Estimated by a model fitted to DFT

compound; space group; system; method; remark; result
diamond-cubic Ge; Fd-3m; Al on Ge's site next to F on Ge's site; ML-HSE06; -; binding energy in the neutral charge state 1.97 eV
wurtzite GaN; -; Ga vacancy adjacent to Cl on the N sublattice; surrogate HSE06; shallow levels aren't counted; transition level above valence band (+2/+1) 0.46 eV
α-Al2O3; -; La on the Al site paired with interstitial Co; ML-HSE06; -; binding energy (positive if they attract) (La_Al(0) + Co_i(+2) → La_Al–Co_i(+2)) 0.3 eV
4H-SiC; -; Cl on Si's site next to Y on Si's site; ML-HSE06; shallow levels aren't counted; ε(0/-1) referenced to the valence band edge 2.43 eV
GeO2; P3121; interstitially diffusing Co carrying total charge +3, α-quartz; surrogate HSE06; -; migration energy 0.6 eV
polar orthorhombic HfO2; -; nearest-neighbour configuration of one Si atom in place of a host O atom and W at a site normally held by Hf; ML-estimated HSE06; -; energy gain upon Si_O(+2) + W_Hf(+2) → Si_O–W_Hf(+4) 0.89 eV
tetragonal SrTiO3; -; complex of magnesium replacing a strontium atom and tellurium at an oxygen site; surrogate HSE06; -; binding energy (positive if they attract) (Mg_Sr(0) + Te_O(+6) + h⁺ → Mg_Sr–Te_O(+7)) 1 eV
monoclinic Ga2O3; -; La on Ga's site next to Te on O's site; ML-predicted HSE06; -; binding energy, neutral complex from neutral partners 0.09 eV
InGaZnO4; P2/m; Li at an In site paired with a Co interstitial, an ordered alloy; ML-predicted HSE06; -; binding energy, neutral complex from neutral partners 5.77 eV
AlAs; F-43m; +1 state of Lu atom at an interstitial site, zinc-blende; ML-predicted HSE06; -; migration enthalpy 1.64 eV
α-quartz SiO2; -; nearest-neighbor pair of a Zn atom occupying a Si site and Ag on the Si site; ML-HSE06; shallow levels aren't counted; charge transition level (-1/-2) below the conduction band minimum 4.91 eV
rhombohedral LaAlO3; -; nearest-neighbor pair of Ca in place of one La atom and B substituting for Al; ML-predicted HSE06; -; binding energy (positive if they attract) (Fermi level at the valence band's top) 0.37 eV
monoclinic ZrO2; -; In-on-Zr substitution with the Ni interstitial as its nearest neighbour; ML-estimated HSE06; -; binding energy in the neutral charge state 3.18 eV
diamond; -; nearest-neighbour pair of a vacancy on the C sublattice and substitutional Ge on the C site; ML-predicted HSE06; shallow levels aren't counted; 0/-1 level below the conduction band minimum 3.45 eV
orthorhombic Si2N2O; -; first-neighbour pair formed by F at a site normally held by O and a single Ti atom replacing Si; estimated HSE06; -; binding energy associated with F_O(-1) + Ti_Si(-2) → F_O–Ti_Si(-3) -0.19 eV
β-Si3N4; P63/m; Fe_i interstitial beside an O_N substitution; ML-estimated HSE06; -; binding energy (positive if they attract) (between neutral defects) 1.34 eV